Calculated results with some random noise added

crystal & space group & system & theory & remark & transition level above valence band (+2/+1) [eV] \\
\hline
monoclinic HfO2 & P21/c & Sc-on-Hf substitution directly beside the Sc-on-Hf substitution & approximate HSE06 & the host may rearrange around Sc_Hf–Sc_Hf(+2); the host may rearrange around Sc_Hf–Sc_Hf(+1) & 0.32 \\